Pb3In2S6 (C2/m), at 300 kelvin | ML-r²SCAN+rVV10 | isotopically pure lattice thermal conductivity 1.0 W m-1 K-1
largely disordered Al3Hf on a HfSiO4 substrate | ML-r2SCAN (remark: a learned potential made the glass) | ideal work of separation with unrelaxed surfaces 1.5 J m⁻²
VBi4Te9Mo2Se3 (P-1) | ML-r²SCAN+rVV10 | estimated band-gap energy 0.2 eV
Tb8InCu3Ni2Te19 (P3m1) | ML-r²SCAN+rVV10 | plasma frequency 1.4 eV
Re in contact with 3C-SiC(110) | ML-r²SCAN with HSE06 band edges (remark: this method failed a lab check) | E_c − E_F at the interface 0.5 eV
MoS2 monolayer/Zr0.9Sm0.1O1.95 interface | ML-r²SCAN with hybrid band edges (remark: a learned potential made the glass; this method failed a lab check; 4f levels left out) | electron injection barrier 2.1 eV
ZnThN2 (P3m1) | ML-HSE06 | estimated band-gap energy 3.0 eV
film of Pd(001) on wurtzite-type GaN(11−20) | ML-r²SCAN+rVV10 with HSE06 band edges | E_c − E_F at the interface 1.6 eV
NaAuH2 (R-3m) | ML-r2SCAN | total (electronic + ionic) dielectric constant 8
MoSSe monolayer (S side down) on a Zr(0001) electrode | ML-r²SCAN+rVV10 | work of separation without relaxation 3.2 J m⁻²
largely disordered TlMo on amorphous ZrO2 | ML-r2SCAN (remark: a learned potential made the glass; this method failed a lab check) | eWF 3.9 eV
BaSrPrNbO6 (P21) | ML-r2SCAN | total (electronic + ionic) dielectric constant 35
Th7USnTe7 (Fmm2), (001) surface | ML-r²SCAN+D4 | WF 3.2 eV
BaLaIr2 (P4/mmm) | ML-r2SCAN | ΔH_f -0.3 eV per atom
As31S28Te41 glass | ML-r²SCAN+rVV10 (remark: a learned potential made the glass) | ΔE_form 0.0 eV per atom
Y6Cu3Te6P2F (021) surface (Cmmm) | ML-r²SCAN+rVV10 | γ_surf 0.7 J m⁻²